# A fitted model's guesses for known or invented materials (not simulated directly)

Compound, Space group, Theory, Remark, Result
Cr3TeO2(130), Cmcm, ML-r2SCAN+rVV10, -, work function 4.06 eV
amorphous Y0.48W0.29La0.23O1.935, -, ML-r2SCAN+rVV10, a learned potential made the glass, formation energy relative to the pure elements -3.32 eV per atom
Pd5AlSi, P4/mmm, ML-DFT (r2SCAN), -, estimated energy band gap 0.00 eV
amorphous As44Hf31Se25, -, ML-r2SCAN with HSE06's shift, a learned potential made the glass; this method failed a lab check, estimated Tauc bandgap E_g 1.90 eV